Surrogate-model predictions

When a defect pair of a sodium-for-hafnium substitution and a vanadium interstitial in ferroelectric orthorhombic HfO2 is calculated with ML-DFT-HSE06, the association energy for (Na_Hf-vanadium_i)^{×} from Na_Hf′′′ + vanadium_i^{•••} (positive = bound) is 2.79 eV.